## cerium copper oxide CeCu2O2 [C2/c]
ML-DFT-r2SCAN results
static dielectric constant: 18.5

## rubidium strontium vanadium oxide Rb2SrV4O12 [P4/mmm]
ML-DFT-r2SCAN results
static dielectric constant: 7.7

## Rh2GeO5 [Pnma]
ML-DFT-r2SCAN results
static dielectric constant: 11.0

## thorium tin oxide Th3SnO8 [P2/c]
ML-r2SCAN+U and HSE06 results
static dielectric constant: 21.1

## La3InTe6 [Cmc21]
ML-DFT-r2SCAN results
static dielectric constant: 15.2

## CoY(BO3)2 [R-3]
ML-r2SCAN0 results
static dielectric constant: 9.8

## potassium lanthanum oxide KLaO2 [P63/mmc]
ML-DFT-r2SCAN results
static dielectric constant: 17.5

## rubidium platinum sulfide Rb2PtS2 [Immm]
ML-r2SCAN and r2SCAN+rVV10 results
static dielectric constant: 8.2

## SnGeSe4 [P-42c]
ML-r2SCAN and r2SCAN+rVV10 results
static dielectric constant: 10.4

## sodium hafnium selenide Na2HfSe3 [C2/m]
ML-r2SCAN and r2SCAN+rVV10 results
static dielectric constant: 16.5

## gold indium gallium chloride Au2InGaCl4 [P-3m1]
ML-DFT-r2SCAN results
static dielectric constant: 8.2

## CaFeTi(PO4)3 [R3c]
ML-r2SCAN+U and HSE06 results
static dielectric constant: 11.8

## calcium yttrium tungsten nitride CaY2W2N12 [R-3]
ML-DFT-r2SCAN results
static dielectric constant: 15.5

## VOF3 [P41]
ML-r2SCAN+U and HSE06 results
static dielectric constant: 5.90

## Cr5Ga2AgHg2S12 [P21/m]
ML-r2SCAN and r2SCAN+rVV10 results
static dielectric constant: 12.9

## zinc beryllium selenide ZnBe4Se5 [Cmc21]
ML-r2SCAN and r2SCAN+rVV10 results
static dielectric constant: 7.9

## strontium zinc sulfide SrZnS2 [P21/c]
ML-DFT-r2SCAN results
static dielectric constant: 12.3

## Sr15Ti16GeO48 [Fmm2]
ML-r2SCAN and HSE06 results
static dielectric constant: 85

## TbSbTe3 [R3m]
ML-r2SCAN and r2SCAN+rVV10 results
static dielectric constant: 42.4

## lanthanum vanadium oxide LaVO4 [I41/amd]
ML-DFT-r2SCAN results
static dielectric constant: 11.9

## Al7Ga7As9P5 [C2]
ML-r2SCAN and r2SCAN+rVV10 results
static dielectric constant: 11.1

## Rb2MgPt4SO6 [C2/c]
ML-DFT-r2SCAN results
static dielectric constant: 9.3

## FePSe [P21/c]
ML-DFT-r2SCAN results
static dielectric constant: 32.4

## ScCuBi2O6 [Pnnm]
ML-DFT-r2SCAN results
static dielectric constant: 35.3

## lutetium molybdenum telluride LuMoTe4 [P-1]
ML-r2SCAN+rVV10 results
static dielectric constant: 18.7

## barium aluminum selenide Ba2AlSe3 [C2/m]
ML-r2SCAN and r2SCAN+rVV10 results
static dielectric constant: 11.5

## manganese iron oxide MnFe2O4 [Fd-3m]
ML-r2SCAN+U, with HSE06's ε∞ results
static dielectric constant: 16.5

## Y(OH)3 [P63/m]
ML-DFT-HSE06 results
static dielectric constant: 13.8

## BePH4NO4 [P4/m]
ML-r2SCAN0 results
static dielectric constant: 4.57

## C5H4O4N2 [P21]
ML-r2SCAN+U, with HSE06's ε∞ results
static dielectric constant: 4.37

## tantalum vanadium oxide TaVO5 [Cc]
ML-r2SCAN+U results
static dielectric constant: 27.7

## zinc titanium oxide Zn3TiO5 [Pmn21]
ML-DFT-r2SCAN results
static dielectric constant: 16.7